Rough figures, taken from calculations and perturbed at random.

Using approximate HSE, we find that the bulk-to-interface segregation energy ΔE<sub>seg</sub> (Si<sub>0.75</sub>Ge<sub>0.25</sub> bulk reference) for Si<sub>0.75</sub>Ge<sub>0.25</sub> on (110) Si with Sb substitution for either Ge or Si at the interface (at a coverage of 1.19 × 10¹⁴ atoms cm⁻²) (remark: the alloy is an ordered stand-in) is 0.01 eV.
Approximate r²SCAN predicts the bulk-to-interface segregation energy ΔE<sub>seg</sub> (GaAs bulk reference) for B in place of Al or Ga at the interface of Al0.5Ga0.5As on GaAs(001) (1.56×10¹⁴ per cm²) to be about 0.07 eV.
Using approximate r²SCAN, we find that the solute segregation energy ΔE<sub>seg</sub> referenced to a bulk-like site in Si for Bi in place of Ge or Si at the interface of Ge on Si(001) (1.69×10¹⁴ per cm²) is about 0.00 eV.
The bulk-to-interface segregation energy ΔE<sub>seg</sub> (In<sub>0.5</sub>Ga<sub>0.5</sub>P bulk reference) obtained with approximate r²SCAN for B substituting for Al, Ga or In at the In<sub>0.5</sub>Al<sub>0.5</sub>P/In<sub>0.5</sub>Ga<sub>0.5</sub>P(001) interface (at a coverage of 0.78 × 10¹⁴ atoms cm⁻²) is about -0.01 eV.
Question: For Si<sub>0.5</sub>Ge<sub>0.5</sub> on (111) Si with Sn substitution for either Ge or Si at the interface (at a coverage of 1.95 × 10¹⁴ atoms cm⁻²) (remark: the alloy is an ordered stand-in), what is the solute segregation energy ΔE<sub>seg</sub> referenced to a bulk-like site in Si in approximate HSE? Answer: about 0.0 eV.
Modelling Cu in an interfacial interstitial site of the Ge-on-Si<sub>0.25</sub>Ge<sub>0.75</sub>(001) heterostructure (at a coverage of 1.59 × 10¹⁴ atoms cm⁻²) (remark: another sort of site lies lower; the alloy is an ordered stand-in) with approximate r²SCAN, one finds that the solute segregation energy ΔE<sub>seg</sub> referenced to a bulk-like site in Ge is -0.19 eV.
Approximate HSE predicts the bulk-to-interface segregation energy ΔE<sub>seg</sub> (Si<sub>0.5</sub>Ge<sub>0.5</sub> bulk reference) for Br as an interstitial at the interface of Si0.5Ge0.5 on Si(111) (1.95×10¹⁴ per cm²) (remark: another sort of site lies lower; the alloy is an ordered stand-in) to be 0.02 eV.
For Si<sub>0.75</sub>Ge<sub>0.25</sub> on (001) Si with N substitution for either Ge or Si at the interface (at a coverage of 0.84 × 10¹⁴ atoms cm⁻²) (remark: another sort of site lies lower; the alloy is an ordered stand-in; a nearly equal site gives another shift), the solute segregation energy ΔE<sub>seg</sub> referenced to a bulk-like site in Si at the approximate r²SCAN level of theory is -0.14 eV.
Note that the approximate r²SCAN bulk-to-interface segregation energy ΔE<sub>seg</sub> (Si<sub>0.5</sub>Ge<sub>0.5</sub> bulk reference) for Si<sub>0.5</sub>Ge<sub>0.5</sub> on (110) Si with Ga substitution for either Ge or Si at the interface (at a coverage of 1.19 × 10¹⁴ atoms cm⁻²) (remark: the alloy is an ordered stand-in) is about 0.0 eV.
